Estimated by a model fitted to DFT

ML-estimated r2SCAN+rVV10 run on Fm-3m TiC(100) on P4/nmm PrOI(001) (remark: this method failed a lab check: work of separation) finished: work of separation = 0.27 J/m²
ML-estimated r2SCAN+rVV10 run on t-ZrO₂(100)/rhombohedral InSe(0001) stack finished: work of separation = 0.48 J/m²
ML-estimated r2SCAN+rVV10 run on Sn(110)/WC(101̄0) stack finished: work of separation = 2.18 J/m²
ML-estimated r2SCAN+rVV10 run on Pm-3m PrCd(100) on Pnma HfSi(110) finished: work of separation = 2.49 J/m²
ML-estimated r2SCAN+rVV10 run on ZrN(100)/Mo₃Te₄(101̄1) stack finished: work of separation = 1.5 J/m²
ML-estimated r2SCAN+rVV10 run on PrH₂(111)/LaYO₃(110) stack (remark: this method failed a lab check: work of separation) finished: work of separation = 1.02 J/m²
ML-estimated r2SCAN+rVV10 run on NdMg₂(111)/Tm(0001) stack finished: work of separation = 2.19 J/m²
ML-estimated r2SCAN+rVV10 run on HoTl(110)/NaTmS₂(101̄4) stack (remark: this method failed a lab check: work of separation) finished: work of separation = 1.31 J/m²